Machine-learning estimates, not calculations

theta-Al2O3, complex of a C_O substitution and a Co interstitial by ML-estimated HSE06 → binding energy (positive if they attract) (Fermi level at the conduction band's bottom) 0.99 eV
bixbyite In2O3 (space group Ia-3), S_O-F_i pair by ML-estimated HSE06 → energy gain upon S_O(0) + F_i(-1) → S_O–F_i(-1) 0.26 eV
monoclinic HfO2 (space group P21/c), complex of substitutional Be on the Hf sublattice and a N_i interstitial by ML-HSE06 → energy gain upon Be_Hf(0) + N_i(+3) → Be_Hf–N_i(+3) 3.23 eV
bixbyite Y2O3, S on the O site next to Sb at an Y site by ML-predicted HSE06 → binding energy for E_F pinned at the conduction band's bottom 0.93 eV
2H-MoS2 (space group P63/mmc), Nb_Mo substitutional defect with As at a site normally held by S as its nearest neighbour by ML-estimated HSE06 → binding energy (Fermi level at mid-gap) -0.45 eV
α-quartz SiO2, vacancy of Si next to interstitial F by ML-HSE06 → binding energy (positive if they attract) (v_Si(-2) + F_i(-1) → v_Si–F_i(-3)) 0.16 eV
wurtzite GaN, vacancy on the Ga site beside a Nb_Ga substitution by ML-estimated HSE06 → stabilization energy of the pair in Nb_Ga(+1) + v_Ga(-2) → Nb_Ga–v_Ga(-1) 3.14 eV
CuAu-type InGaAs2, single Zr atom replacing Ga immediately neighbouring one K atom in place of a host Ga atom, an ordered alloy by surrogate HSE06 → binding energy of the +1 complex 0.16 eV
4H-SiC, F substituting for C and one Na atom in an interstitial position on neighbouring sites by estimated HSE06 → E_B (neutral) 1.96 eV
rock-salt MgO, complex of substitutional aluminum on the magnesium sublattice and tin replacing a magnesium atom by estimated HSE06 → charge-neutral pair binding energy 0.76 eV
InGaZnO4 (space group P2/m), nearest-neighbor pair of Zn on the O site and substitutional B on the Zn sublattice, an ordered alloy by estimated HSE06 → binding energy of the pair in charge state 0 1.79 eV
hexagonal La2O3, Hf-on-La substitution paired with Na occupying one La site at nearest-neighbour distance by surrogate HSE06 → pair binding energy (Hf_La(0) + Na_La(-2) → Hf_La–Na_La(-2)) 0.34 eV
rhombohedral LaAlO3, complex of W substituting for Al and a V_La vacancy by ML-predicted HSE06 → association energy for W_Al(+3) + v_La(-3) → W_Al–v_La(0) 1.82 eV
HfZrO4 (space group Pc), Sb_Zr substitution beside an O_Zr substitution, an ordered alloy by estimated HSE06 → pair binding energy (O_Zr(+2) + Sb_Zr(+1) → O_Zr–Sb_Zr(+3)) 0.21 eV
C (space group Fd-3m), antimony on the carbon site next to interstitial copper by ML-estimated HSE06 → binding energy (positive if they attract) (Sb_C(+1) + Cu_i(0) → Sb_C–Cu_i(+1)) 0.06 eV
monoclinic ZrO2, complex of substitutional Al on the Zr sublattice and Sb at a Zr site by ML-estimated HSE06 → binding energy of the neutral pair 3.35 eV
beta-Si3N4, arsenic atom occupying a nitrogen site next to substitutional boron on the silicon sublattice by ML-estimated HSE06 → neutral-state association energy 2.28 eV
rutile TiO2 (space group P42/mnm), complex of Nb on the Ti sublattice and the Te-on-O substitution at nearest-neighbour separation by ML-estimated HSE06 → pair binding energy (Nb_Ti(+1) + Te_O(+6) + h⁺ → Nb_Ti–Te_O(+8)) -0.18 eV
zircon (ZrSiO4), Sc_Si substitutional defect immediately neighbouring the V_O defect by ML-HSE06 → association energy for Sc_Si(0) + v_O(+2) → Sc_Si–v_O(+2) 1.31 eV
hafnon, HfSiO4, substitutional Hf on the O sublattice beside B on the Hf site by ML-predicted HSE06 → complex binding energy, B_Hf(-1) + Hf_O(+6) → B_Hf–Hf_O(+5) 5.31 eV
zinc-blende ZnS, nearest-neighbour configuration of interstitial H and Hf substituting for Zn by ML-HSE06 → fixed-charge binding energy (q = +1) 1.72 eV
bulk 2H-WSe2, substitutional La on the W site as a nearest neighbour of one Mn atom in place of a host W atom by ML-HSE06 → binding energy (positive if they attract) (La_W(0) + Mn_W(+1) → La_W–Mn_W(+1)) 0.41 eV
diamond cubic Si (space group Fd-3m), N interstitial directly beside Au occupying one Si site by ML-estimated HSE06 → binding energy (positive if they attract) (Au_Si(0) + N_i(+1) → Au_Si–N_i(+1)) 1.1 eV
antiferrodistortive SrTiO3, nearest-neighbour pair of H at an interstitial site and substitutional Ga on the Ti site by ML-HSE06 → binding energy (Fermi level at the conduction band's bottom) 0.1 eV
wurtzite AlN, complex of Fe on the Al sublattice and Sn occupying one Al site at nearest-neighbour separation by surrogate HSE06 → association energy for Fe_Al(-1) + Sn_Al(-1) → Fe_Al–Sn_Al(-2) -0.11 eV
diamond-cubic germanium, substitutional Al impurity adjacent to vanadium in an interstitial position by ML-DFT-HSE06 → pair binding energy for Fermi energy at mid-gap (energy cost of separating the pair) 0.76 eV
SiGe, ordered as zinc blende (the real alloy is random), nearest-neighbor pair of a lithium interstitial and a vacant silicon site by ML-estimated HSE06 → binding energy with pair and constituents neutral 1.53 eV
wurtzite BeO (space group P63mc), Na-on-Be substitution and substitutional F on the O site on neighbouring sites by estimated HSE06 → charge-neutral pair binding energy 8.76 eV
monoclinic Ga2O3, defect pair of Fe replacing Ga and the vanadium interstitial by ML-predicted HSE → complex binding energy (positive if bound) for neutral defects 1.08 eV
zinc-blende GaAs, Ga replacing an As atom beside a C atom occupying an As site by estimated HSE06 → energy lowering upon pairing, C_As(-1) + Ga_As(-1) → C_As–Ga_As(-2) -0.11 eV
zinc-blende InP, complex of substitutional Ge on the In sublattice and La substituting for In by ML-estimated HSE06 → binding energy (positive if they attract) (between neutral defects) 0.12 eV
BN (space group F-43m), Mg on B's site next to interstitial Cl by ML-predicted HSE06 → binding energy (positive if they attract) (Mg_B(0) + Cl_i(+1) → Mg_B–Cl_i(+1)) 1.3 eV